Estimates from a network trained on simulations (not simulated directly).

| formula | space group | method | lowest bare plasma energy over all polarisations [eV] |
|---|---|---|---|
| Rh6CuMg5 | Immm, orthorhombic | ML-r2SCAN | 4.86 |